Formula  Space group  Functional  Color coordinate L*
cubic K4LiCd3F12  Im-3m  ML-r2SCAN  29
InNi4ZnRh2  R-3m  ML-r2SCAN  83
orthorhombic CaPd2Ge  Pnma  ML-r2SCAN  76
cubic U3Ni3B4  I-43d  ML-r2SCAN  79
BaMn3Zn9Ga2Pt7  Cm  ML-r2SCAN  81
HfRhPd2  P4/mmm  ML-r2SCAN  79
monoclinic Ca14Zr3Ni8Sb7Au43  P2/m  ML-r2SCAN  79
Cu2Pd3  I4/mmm  ML-r2SCAN  83
tetragonal VPt9Al2  P4/mmm  ML-r2SCAN  84
monoclinic Y6SiC2Se3  C2/m  ML-r2SCAN  63
CrCoRuSn  F-43m  ML-r2SCAN  78
orthorhombic TiPt8Sb2  Immm  ML-r2SCAN  82
hexagonal ThAuSn  P63/mmc  ML-r2SCAN  77
trigonal CaDyIn4Bi2  P-3m1  ML-r2SCAN+rVV10  84
Ga6CuZn5  Immm  ML-r2SCAN  93
Ba3Sc4Ga4Pd5  P4/mmm  ML-r2SCAN  77
hexagonal Y3Ga9Si  P63/mmc  ML-r2SCAN  86
Li(Se2)4  R-3m  ML-r2SCAN  72
orthorhombic Pd2SbAs2P  Pca21  ML-r2SCAN  80
hexagonal Mg3PtAl3Si2  P-62m  ML-r2SCAN  80
cubic Ni5Ge  I-43m  ML-r2SCAN  83
tetragonal CuPt4Au3  P4/mmm  ML-r2SCAN  84
orthorhombic Y6Rh2Zn  Immm  ML-r2SCAN  79
La6Pd5Mn  Immm  ML-r2SCAN  78